Predictions of a model fitted to DFT:

With ML-r²SCAN+rVV10, we obtain for GeO8W2 (space group C2/m, #12) (remark: without LO-TO splitting) a highest zone-center phonon of 1011 cm⁻¹.

With ML-r²SCAN, we obtain for CaO6PtSr3 (space group R-3c, #167) (remark: without LO-TO splitting) a highest zone-center phonon of 595 cm⁻¹.

With ML-r²SCAN, we obtain for C8H15AlN4O8P2 (space group P-1, #2) (remark: without LO-TO splitting) a highest zone-center phonon of 3506 cm⁻¹.

With ML-r²SCAN+rVV10, we obtain for Te2Ti9 (space group Pbam, #55) (remark: without LO-TO splitting) a highest zone-center phonon of 309 cm⁻¹.